formula, space group, method, negative of the ratio of the real to the imaginary part of the permittivity at 633 nm
Pu₂Ni₂In, "P4/mbm, No. 127", ML-r²SCAN, 0.12
La3Zr9Fe2Cu, R-3m, ML-r²SCAN, 0.15